{"compound": "cubic BN(110) grown on tetragonal Ag2ZnSnS4(001)", "method": "ML-r²SCAN+rVV10 with HSE06 band edges", "conduction band offset of BN with respect to Ag2ZnSnS4 [eV]": 1.5}
{"compound": "R-3m AgScO2(0001) on F-43m BAs(110)", "method": "ML-r²SCAN+rVV10 with HSE06 band edges", "conduction band offset of AgScO2 with respect to BAs [eV]": 1.4}
{"compound": "tetragonal InGaP2(100) [zincblende (110)] grown on tetragonal CaHCl(001)", "method": "ML-r²SCAN+rVV10 with HSE06 band edges", "conduction band offset of InGaP2 with respect to CaHCl [eV]": -1.5}
{"compound": "tetragonal RuIn3(001) grown on tetragonal CoF2(100), coincidence cell 2", "method": "ML-r²SCAN+rVV10 with HSE06 band edges", "conduction band offset of RuIn3 with respect to CoF2 [eV]": -1.6}